Q: What does ML-r²SCAN+rVV10 with HSE06 band edges give for orthorhombic magnesium silicon nitride (010) on titanium dioxide (100) (P4<sub>2</sub>/mnm), lattice match 2?
A: The valence offset (film less substrate) is 0.76 eV.

Q: What does ML-r²SCAN+rVV10 with HSE06 band edges give for silica (110) (I-42d) on cubic YNiBi (110), lattice match 2?
A: The valence offset (film less substrate) is -5.18 eV.

Q: What does ML-r²SCAN+rVV10 with HSE06 band edges give for R-3m CuInO2(11-20) on P-3m1 ZnBe2N2(10-11)?
A: The valence offset (film less substrate) is -0.34 eV.

Task: estimate the ML-r²SCAN+rVV10 with HSE06 band edges result for tetragonal zirconia (001) on cubic lead telluride (100).
Answer: valence offset (film less substrate) -3.88 eV

Task: estimate the ML-r²SCAN+rVV10 with HSE06 band edges result for tetragonal Ca<sub>2</sub>ZnN<sub>2</sub> (001) on cubic aluminum arsenide (110).
Answer: valence offset (film less substrate) 0.92 eV

Task: estimate the ML-r²SCAN+rVV10 with HSE06 band edges result for cubic rubidium iodide (110) on hexagonal calcium monophosphide (10-10), lattice match 2.
Answer: valence offset (film less substrate) -3.43 eV

Q: What does ML-r²SCAN+rVV10 with HSE06 band edges give for C2/c MgGeO3(11-1) on I-42d CuGaS2(101)?
A: The valence offset (film less substrate) is -2.73 eV.

Task: estimate the ML-r²SCAN+rVV10 with HSE06 band edges result for P63mc InN(11-20) on R-3m GeSb2Te4(0001).
Answer: valence offset (film less substrate) -1.03 eV

Q: What does ML-r²SCAN+rVV10 with HSE06 band edges give for cubic barium sulfide (100) on paraelectric barium aluminate (10-10), lattice match 2?
A: The valence offset (film less substrate) is 1.85 eV.

Q: What does ML-r²SCAN+rVV10 with HSE06 band edges give for cubic lanthanum nitride (100) on cubic gallium antimonide (111)A?
A: The valence offset (film less substrate) is -1.19 eV.

Task: estimate the ML-r²SCAN+rVV10 with HSE06 band edges result for cubic antiperovskite Ca<sub>3</sub>PN (100) on hexagonal perovskite Ba<sub>5</sub>Ta<sub>4</sub>O<sub>15</sub> (0001).
Answer: valence offset (film less substrate) 3.95 eV

Task: estimate the ML-r²SCAN+rVV10 with HSE06 band edges result for hexagonal molybdenum diselenide (0001) on cubic gallium arsenide (100).
Answer: valence offset (film less substrate) -0.79 eV